monolayer antimonene in contact with Pd (110) by ML-r2SCAN+rVV10 -> unrelaxed work of separation 3.13 J/m²